Values estimated by a neural network (not calculations).

Within ML-r2SCAN+U, Ca3NiO4 (R-3) (at 300 K) is found to have a κ$_{lat}$ without phonon-isotope scattering of 7.9 W/(m K). Within ML-r²SCAN, ZnTiAsP (I212121) is found to have an average lattice thermal conductivity κ$_{L}$ at room temperature without isotope scattering (Boltzmann transport equation, r2SCAN) of 10.1 W/(m K). Within ML-r²SCAN, Ca2 O4 Ru1 (Cmmm) is found to have an average lattice thermal conductivity κ$_{L}$ at room temperature without isotope scattering (Boltzmann transport equation, r2SCAN) of 16.4 W/(m K). Within ML-r²SCAN, BaBSbO5 (P3221) (at 300 K) is found to have a κ$_{lat}$ without phonon-isotope scattering of 2.55 W/(m K).